Predictions of a model fitted to DFT for materials that may not exist:

| compound | space group | method | elastic constant (C11) [GPa] |
|---|---|---|---|
| Sr3MgO4 | Pmmm | ML-r²SCAN | 186 |
| C11H14Ag2I3NF2 | P-1 | ML-r2SCAN+rVV10 | 20 |
| ZnCuAg5GeS6 | P-1 | ML-r²SCAN | 89 |
| Pt8PTe7 | P-4m2 | ML-r²SCAN | 130 |